Machine-learning estimates, not calculations

Task: estimate the estimated HSE06 result for the F interstitial directly beside Li occupying one Hf site in monoclinic HfO2 [P21/c] (remark: shallow levels aren't counted).
Answer: thermodynamic charge transition level (-2/-4) from the valence band 2.53 eV

Q: What does ML-predicted HSE06 give for a complex of carbon in place of one silicon atom and lithium in place of one silicon atom in low quartz (SiO2)?
A: The association energy for C_Si(0) + Li_Si(-3) → C_Si–Li_Si(-3) is 0.81 eV.

Task: estimate the ML-estimated HSE06 result for Sc on Al's site next to Ti on Al's site in zinc-blende AlAs.
Answer: binding energy (positive if they attract) (Sc_Al(0) + Ti_Al(+1) → Sc_Al–Ti_Al(+1)) 0.08 eV

Q: What does ML-HSE06 give for the Ga_Al-Cu_i pair in theta-Al2O3 [C2/m] (remark: shallow levels aren't counted)?
A: The transition level above valence band (+1/-1) is 5.72 eV.

Task: estimate the ML-predicted HSE06 result for a nearest-neighbor pair of interstitial hydrogen and a chlorine interstitial in zinc-blende InP (remark: shallow levels aren't counted).
Answer: (+2/0) level measured from the valence band maximum 0.4 eV

Task: estimate the ML-HSE06 result for La on Zn's site next to Sr on Zn's site in zincite (ZnO).
Answer: binding energy (positive if they attract) (La_Zn(+1) + Sr_Zn(0) → La_Zn–Sr_Zn(+1)) -0.01 eV

Q: What does ML-estimated HSE06 give for a Co atom at an interstitial site paired with a Cu atom at an interstitial site in diamond cubic Si (remark: shallow levels aren't counted)?
A: The (+1/0) level measured from the valence band maximum is 0.74 eV.

Q: What does ML-HSE06 give for a Cu_Mg substitution next to strontium on the magnesium site in MgO [Fm-3m]?
A: The binding energy (positive if they attract) (Cu_Mg(0) + Sr_Mg(0) → Cu_Mg–Sr_Mg(0)) is 0.22 eV.

Q: What does surrogate HSE06 give for Nb at a site normally held by Zr with one Cl atom in place of a host O atom as its nearest neighbour in monoclinic ZrO2 (remark: shallow levels aren't counted)?
A: The position of the -1/-2 level above the VBM is 5.14 eV.

Q: What does estimated r2SCAN give for the La_B-V_B pair [-3] in BN [F-43m] (zinc-blende)?
A: The migration barrier is 3.91 eV.

Q: What does ML-predicted HSE06 give for a carbon interstitial beside a carbon atom occupying a nitrogen site in 2H-AlN (remark: shallow levels aren't counted)?
A: The 0/-1 thermodynamic level (from VBM) is 3.39 eV.

Task: estimate the ML-estimated HSE06 result for the nearest-neighbour configuration of a single Sc atom replacing La and the Zr-on-La substitution in A-type La2O3.
Answer: binding energy (positive if they attract) (Fermi level at the conduction band's bottom) -0.04 eV

Q: What does surrogate HSE06 give for Hf migration by the interstitial mechanism in Y2O3 [Ia-3] (bixbyite, charge +4)?
A: The hopping barrier for long-range diffusion is 2.14 eV.

Q: What does surrogate HSE06 give for Fe on Ga's site next to Mn on Ga's site in β-Ga2O3?
A: The stabilization energy of the pair in Fe_Ga(0) + Mn_Ga(+1) → Fe_Ga–Mn_Ga(+1) is 0.11 eV.

Q: What does ML-estimated HSE06 give for C on Sr's site next to Cd on Ti's site in tetragonal SrTiO3?
A: The binding energy (positive if they attract) (C_Sr(0) + Cd_Ti(-2) → C_Sr–Cd_Ti(-2)) is 0.49 eV.

Task: estimate the surrogate HSE06 result for the In_Zn-Y_Zn pair in zinc-blende ZnS.
Answer: binding energy in the neutral charge state 0.6 eV

Q: What does estimated HSE06 give for the Fe-on-Ga substitution paired with the C interstitial at nearest-neighbour distance in zinc-blende GaP [F-43m]?
A: The complex binding energy for total charge -2 is 0.26 eV.

Q: What does ML-predicted HSE06 give for a single In atom replacing W directly beside a single Se atom replacing S in bulk 2H-WS2?
A: The fixed-charge binding energy for In_W(-2) + Se_S(0) → In_W–Se_S(-2) is -0.08 eV.

Q: What does estimated HSE06 give for substitutional Ta on the Ga site and one Na atom in place of a host Ga atom on neighbouring sites in wurtzite GaN?
A: The neutral-state association energy is 5.91 eV.

Q: What does ML-predicted r2SCAN give for vacancy-assisted P on Zr sites (with V_Zr) in rock-salt ZrN?
A: The diffusion barrier is 3.15 eV.

Q: What does ML-predicted HSE06 give for a N_O substitution next to selenium at an oxygen site in quartz-type GeO2 (remark: shallow levels aren't counted)?
A: The ε(0/-1) above the valence band maximum is 3.57 eV.

Task: estimate the estimated r2SCAN result for In(i) in the +1 charge state in Y3Al5O12 (garnet).
Answer: migration barrier 0.72 eV

Task: estimate the estimated HSE06 result for Cl on S's site next to K on Mo's site in bulk 2H-MoS2 (remark: shallow levels aren't counted).
Answer: -1/-2 charge-state transition energy above the VBM 0.8 eV

Task: estimate the ML-predicted HSE06 result for the C interstitial in the first coordination shell of the Cr interstitial in SiGe, ordered as zinc blende (the real alloy is random).
Answer: charge-conserving binding energy for C_i(0) + Cr_i(0) → C_i–Cr_i(0) 1.9 eV

Task: estimate the ML-estimated r2SCAN result for interstitial Sb atoms [+3] in Cu2O (cuprite).
Answer: migration barrier 0.99 eV

Task: estimate the ML-predicted r2SCAN result for Cu_In–V_In pair in the -4 charge state in In2O3 [Ia-3] (bixbyite).
Answer: energy barrier for diffusion (excluding formation) 1.91 eV

Q: What does ML-predicted HSE06 give for Cl replacing an As atom next to an O interstitial in zinc-blende BAs (remark: shallow levels aren't counted)?
A: The +1/0 level, VBM-referenced is 1.1 eV.

Q: What does surrogate HSE06 give for the I_Te substitutional defect and the N interstitial on neighbouring sites in zinc-blende CdTe [F-43m] (remark: shallow levels aren't counted)?
A: The ε(+2/+1) above the valence band maximum is 0.07 eV.

Task: estimate the surrogate HSE06 result for As on Se's site next to Nb on W's site in bulk 2H-WSe2.
Answer: binding energy, neutral complex from neutral partners 0.2 eV

Q: What does surrogate HSE06 give for Ga on O's site next to La on Hf's site in HfZrO4 [Pc] (an ordered alloy) (remark: shallow levels aren't counted)?
A: The transition level above valence band (+4/+2) is 2.36 eV.

Q: What does estimated r2SCAN give for Sb on interstitial sites with charge +5 in YF3 [Pnma] (orthorhombic)?
A: The migration barrier is 2.55 eV.

Task: estimate the ML-estimated HSE06 result for a complex of an extra N atom between lattice sites and Cr substituting for C at nearest-neighbour separation in C [Fd-3m].
Answer: binding energy evaluated at the conduction band's bottom 1.85 eV